Learned estimates of DFT results

formula & symmetry & system & theory & remark & result \\
\hline
Mg7Cd12Se2S17 & #215 & - & ML-HSE06 & - & high-frequency dielectric constant ε_∞ 4.6 \\
Nb5Ga2Sb & #140 & - & ML-r2SCAN+rVV10, from the Fermi surface & - & ⟨ω_p⟩ 2.7 eV \\
LaAlO3/PbTiO3 heterojunction, pseudomorphic on KNbO3(001) & - & - & an ML model of a dielectric-dependent hybrid+SOC & this method failed a lab check & valence band offset (LaAlO3 relative to PbTiO3) -1.0 eV \\
LiBaAs & #187 & substitutional germanium impurity at the arsenic site, in the growth that favours it most & ML-r2SCAN+rVV10 with HSE06 band edges & further charges may be stable & energy of defect formation with the Fermi level at the gap centre 0.8 eV \\
SbP3 (10-14) & #166 & - & ML-r²SCAN & - & E_surf 0.2 J/m2 \\
amorphous Ni62Ta33Si5 oxynitride with 50% N & - & - & ML-r2SCAN+rVV10 & a learned potential made the glass & volumetric mass density 7.4 g/cm3 \\
Sc2MnPdC & P4/mmm & Sc and Pd on each other's sites, charge: 0 & ML-r²SCAN & - & energy cost of swapping two nearby atoms 2.7 eV \\
MgUTaO6 & #163 & - & ML-r2SCAN+U & - & CBM effective mass 7 m_e \\
TiO2-Al2O3-SiO2 glass (molar ratio 85.6:7:7.5) & - & - & ML-r2SCAN+rVV10 & a learned potential made the glass & volumetric mass density 3.7 g/cm3 \\
Ca2Nb2O7 (calcium pyroniobate) & #12 & substitutional chlorine impurity at the oxygen site, in the growth that favours it most & ML-r2SCAN with HSE06 band edges & further charges may be stable & energy of defect formation with the Fermi level at the gap centre 0.6 eV \\
Na6CoSe4 & P63mc & - & ML-r²SCAN & without LO-TO splitting & highest phonon wavenumber at q = 0 (without LO–TO splitting) 237 cm^-1 \\
CaIF & P4/nmm & (001) surface & ML-r2SCAN+rVV10 & - & ionization energy 7.0 eV \\
non-crystalline Co68B32 & - & - & ML-r²SCAN & a learned potential made the glass & formation energy per atom 0.0 eV atom⁻¹ \\
amorphous As38Ge8Te45Se9 & - & - & an ML model of a learned potential & - & volumetric mass density 5.1 g/cm3 \\
largely disordered Rh3Y/a-HfSiO4 & - & - & ML-r²SCAN & a learned potential made the glass; this method failed a lab check & effective work function 4.3 eV \\
Y4SiTe4 & #12 & - & ML-r2SCAN+rVV10 & - & shear modulus μ 30 GPa \\